# A fitted model's guesses

MgNiMnO4 [C2/c] / ML-r²SCAN+U / formation energy: -2.05 eV per atom
Pt3Sn(111)/Y2SiO5(001) / ML-r²SCAN+rVV10 with HSE06 band edges / electron barrier: 3.88 eV
monoclinic Fe4Sm3YO12 [Pm] / ML-r²SCAN+U (remark: 4f levels left out) / estimated band gap: 2.69 eV
Ir(100)/1L-α-In2Se3 (tetrahedral In down) contact / ML-r²SCAN+rVV10 / unrelaxed work of separation: 2.89 J/m²
monoclinic C13H9POS [P21] / ML-HSE06 / estimated band gap: 3.79 eV
rhombohedral InSe(0001)/tetragonal SnO2(100) interface / ML-r²SCAN+rVV10 with HSE06 band edges / valence offset (film less substrate): 3.05 eV
P0.6Zn0.4O1.63N0.18 deposited on InSb / ML-r²SCAN with hybrid band edges (remark: a learned potential made the glass; this method failed a lab check) / electron barrier: 3.93 eV
triclinic Cd4SmAc2Si4B2H2 [P-1] / ML-r²SCAN / shear modulus: 42.5 GPa
Zn(0001)/YAlO3(010) / ML-r²SCAN+rVV10 with HSE06 band edges / electron barrier: 3.48 eV
orthorhombic PdSc3C4 [Immm] / ML-r²SCAN / estimated band gap: 0.00 eV
Pt(111)/Y2Si2O7(111) / ML-r²SCAN+rVV10 with HSE06 band edges / electron barrier: 3.35 eV
TbTiVN4 [P-1], Mo on V's site / ML-HSE06 (remark: further charges may be stable; 4f levels left out) / transition level above valence band (+1/0): 2.26 eV